Note: every value here is a machine-learned estimate of the named method's result; none was calculated or measured. Some random noise has been added.

Note on Be on a host lattice site at the interface of SiGe(001) with an overlayer of NbSi2 (remark: an idealized interface): best-site segregation energy (interface minus semiconductor interior) with ML-r2SCAN is -0.4 eV.
With exchange and correlation described by ML-r2SCAN, the segregation energy (energy change on moving the dopant from inside the semiconductor to its most stable interface site) for Ru on Ge(111) with one Ga atom in place of a host Ge atom at the interface (remark: an idealized interface) is -0.9 eV.
Question: For an interstitial Mo atom located at the Ge(001)/Li boundary (remark: an idealized interface), what is the interface segregation energy (referenced to the dopant inside the semiconductor, negative if the best interface site attracts it) in ML-r2SCAN? Answer: about -1.94 eV.
Note on Zn occupying one Si site at the interface of Si(110) with an overlayer of ZrGa (remark: an idealized interface): segregation energy per dopant atom with ML-r2SCAN is -2.06 eV.
This section concerns the B interstitial at the interface of Si(110) with an overlayer of WB (remark: an idealized interface), whose segregation energy per atom (most stable interface position minus a position inside the semiconductor) in ML-r2SCAN is -3.4 eV.
